Estimates for ideal, clean interfaces

Task: estimate the ML-predicted r2SCAN+rVV10 result for P21/c MoO2(010) on I4/mmm TiH2(101).
Answer: interfacial work of separation 2.74 J/m^2

Task: estimate the ML-predicted r2SCAN+rVV10 result for tetragonal WO₃ (001) deposited on orthorhombic Ge₂ON₂ (110).
Answer: interfacial work of separation 0.82 J/m^2

Q: What does ML-predicted r2SCAN+rVV10 give for CuPd (110) on top of rhenium trioxide-type ReO₃ (110) (remark: this method has passed no lab check, and failed one on pairs that react)?
A: The interfacial work of separation is 0.91 J/m^2.

Task: estimate the ML-predicted r2SCAN+rVV10 result for NaTl-type LiGa (110) deposited on D0a TaNi₃ (010).
Answer: interfacial work of separation 3.26 J/m^2

Q: What does ML-predicted r2SCAN+rVV10 give for P6/mmm VB2(10-12) on P63/mmc C(0001)?
A: The interfacial work of separation is 1.07 J/m^2.

Q: What does ML-predicted r2SCAN+rVV10 give for cubic Ca (100) deposited on cubic Co₂MnGa (100)?
A: The interfacial work of separation is 2.59 J/m^2.

Task: estimate the ML-predicted r2SCAN+rVV10 result for Sn (100) on top of Al-terminated 211 MAX-type Ta₂AlC (0001) (remark: this method has passed no lab check, and failed one on pairs that react).
Answer: interfacial work of separation 1.82 J/m^2

Q: What does ML-predicted r2SCAN+rVV10 give for V(110) on Mo-ended Mo3Si(110) (A15 structure) (remark: this method has passed no lab check, and failed one on pairs that react)?
A: The interfacial work of separation is 5.35 J/m^2.

Q: What does ML-predicted r2SCAN+rVV10 give for CsCl-type TlCl (110) deposited on skutterudite IrSb₃ (110)?
A: The interfacial work of separation is 0.63 J/m^2.

Q: What does ML-predicted r2SCAN+rVV10 give for cubic LaPt₂ (100) deposited on tetragonal Cu₂ZnGeS₄ (001) (remark: this method failed a lab check: work of separation)?
A: The interfacial work of separation is 2.25 J/m^2.

Task: estimate the ML-predicted r2SCAN+rVV10 result for cubic HfC (100) deposited on hexagonal PrBr₃ (112̄0) (remark: this method failed a lab check: work of separation).
Answer: interfacial work of separation 0.33 J/m^2

Q: What does ML-predicted r2SCAN+rVV10 give for hexagonal Hf (0001) deposited on perovskite CaSnO₃ (010) (remark: this method failed a lab check: work of separation)?
A: The interfacial work of separation is 4.66 J/m^2.

Q: What does ML-predicted r2SCAN+rVV10 give for L12 Ni₃Si (110) deposited on cubic Ir₃Ge₇ (110)?
A: The interfacial work of separation is 3.66 J/m^2.

Q: What does ML-predicted r2SCAN+rVV10 give for bcc Li (110) deposited on orthorhombic ZrSi (111)?
A: The interfacial work of separation is 1.58 J/m^2.

Q: What does ML-predicted r2SCAN+rVV10 give for Fdd2 Sr3P4(010) on F-43m SiGe(110)?
A: The interfacial work of separation is 1.23 J/m^2.

Q: What does ML-predicted r2SCAN+rVV10 give for I4/mmm ZrH2(101) on Fm-3m Ir2P(111)?
A: The interfacial work of separation is 3.12 J/m^2.